Formula  Space group  System  Functional  Isochoric heat capacity Cv [MJ/(m³ K)]
RaAl2GeS6  P1  at 300 K  ML-DFT-r2SCAN  1.50
monoclinic C₆H₆NNaO₃S  P2₁/c  calculated at 300 K  ML-r2SCAN+rVV10  1.82
Ag2NiSnS4  Fmm2  at 300 K  ML-DFT-r2SCAN  1.73
triclinic Ac₃Hg₂O₈Tb  P1̄  calculated at 300 K  ML-DFT-r2SCAN  1.94
monoclinic Ge₂O₆Zr  C2/c  calculated at 300 K  ML-DFT-r2SCAN  2.16
triclinic Ni₃O₈P₂  P1̄  calculated at 300 K  ML-r2SCAN+U  2.60
orthorhombic Mn₂O₅Sr₂  Ima2  calculated at 300 K  ML-r2SCAN+U  2.56
tetragonal Ge₂InLiS₄  I4̄2m  calculated at 300 K  ML-DFT-r2SCAN  1.68
monoclinic O₅Sb₂Si  P2₁/c  calculated at 300 K  ML-r2SCAN+U  1.95
tetragonal NbO₄Sb  I4₁md  calculated at 300 K  ML-DFT-r2SCAN  2.40
rhombohedral Ca₃FeS₆Sc  R3̄c  calculated at 300 K  ML-r2SCAN+rVV10  1.85
tetragonal Co₂InSbTa₂  I4̄2d  calculated at 300 K  ML-DFT-r2SCAN  2.24
triclinic CaO₁₀V₄  P1̄  calculated at 300 K  ML-r2SCAN+U+rVV10  2.44
tetragonal Al₂Cd₅Mg₅Rh₂S₁₆  I4̄m2  calculated at 300 K  ML-DFT-r2SCAN  1.69
tetragonal AgGeInS₄  I4̄  calculated at 300 K  ML-DFT-r2SCAN  1.54
Rb2PdTe2  Immm  at 300 K  ML-r2SCAN+rVV10  1.17
monoclinic AsLi  P2₁/c  calculated at 300 K  ML-DFT-r2SCAN  2.12
triclinic PS₂ScSe₂  P1̄  calculated at 300 K  ML-r2SCAN+rVV10  1.54
monoclinic CdLa₂Se₆Zr  P2₁/c  calculated at 300 K  ML-DFT-r2SCAN  1.54
monoclinic BiNa₂O₆Sb  P2₁/c  calculated at 300 K  ML-DFT-r2SCAN  2.73
tetragonal HgSe₄Tl₂  I4̄  calculated at 300 K  ML-r2SCAN+rVV10  1.37
orthorhombic HfLa₂O₅  Pnma  calculated at 300 K  ML-DFT-r2SCAN  2.12
orthorhombic Ba₈O₃₂RuSr₂₃  Pmmm  calculated at 300 K  ML-DFT-r2SCAN  2.07
triclinic As₁₄CsKMg₁₄O₅₀  P1  calculated at 300 K  ML-DFT-r2SCAN  2.34